P63/mmc Ti3Al(0001) on Pm-3n Nb3Ge(100) by ML-r2SCAN+rVV10 (remark: this method failed a lab check) => work of separation W_sep 4.1 J m⁻²